Approximate values: calculated results with some random noise added.

Here the E_v(β-Al0.25Ga1.75O3) - E_v(β-AlIn0.25Ga0.75O3) for the β-(AlxGa1−x)2O3 (x = 0.125)–β-AlInxGa1−xO3 (x = 0.25) heterointerface, coherently strained to (001)-oriented β-Ga2O3 (remark: this method failed a lab check: barrier for holes) is given by approximate dielectric-dependent hybrid+SOC as about 0.19 eV.
Entry for the In0.125Al0.875As0.25Sb0.75–AlAs1−xSbx (x = 0.5625) heterointerface, coherently strained to (001)-oriented InAs: approximate HSE06+SOC E_v(In0.125Al0.875As0.25Sb0.75) - E_v(AlAs0.4375Sb0.5625) = about 0.11 eV.
Approximate HSE06+SOC E_v(GaAs0.625Sb0.375) - E_v(AlAs0.75Sb0.25) for the GaAs1−xSbx (x = 0.375)–AlAs1−xSbx (x = 0.25) heterointerface, coherently strained to (001)-oriented InP: 0.52 eV.
The entry for the In0.125Al0.5Ga0.375Sb–In0.125Al0.875As0.375Sb0.625 heterointerface, coherently strained to (001)-oriented InAs records the approximate HSE06+SOC E_v(In0.125Al0.5Ga0.375Sb) - E_v(In0.125Al0.875As0.375Sb0.625) as 0.42 eV.
The approximate HSE06+SOC value of the E_v(InP0.75Sb0.25) - E_v(In0.125Ga0.875Sb) for the InP1−xSbx (x = 0.25)–InxGa1−xSb (x = 0.125) heterointerface, coherently strained to (001)-oriented GaSb is about -0.66 eV.
Our approximate HSE06+SOC estimate of the E_v(Al0.125Ga0.875Sb) - E_v(InAs) for the AlxGa1−xSb (x = 0.125)–InAs heterointerface, coherently strained to (110)-oriented InAs is about 0.67 eV.
What does approximate HSE06+SOC give for the E_v(CdTe) - E_v(Cd0.3125Mg0.6875Te) of CdTe/Cd0.3125Mg0.6875Te on CdTe(001)? about 0.30 eV.
When the Ge–InxGa1−xAs (x = 0.25) heterointerface, coherently strained to (110)-oriented Ge is treated with approximate HSE06+SOC, the E_v(Ge) - E_v(In0.25Ga0.75As) is about 0.52 eV.
In this work, the E_v(Al0.0625Ga0.9375As0.25Sb0.75) - E_v(AlAs0.8125Sb0.1875) for the Al0.0625Ga0.9375As0.25Sb0.75–AlAs1−xSbx (x = 0.1875) heterointerface, coherently strained to (001)-oriented InP at the approximate HSE06+SOC level is 0.85 eV.
The approximate HSE06+SOC prediction for the E_v(Si0.1875Ge0.78125Sn0.03125) - E_v(Ge) of the Si0.1875Ge0.78125Sn0.03125–Ge heterointerface, coherently strained to (001)-oriented Ge is -0.1 eV.
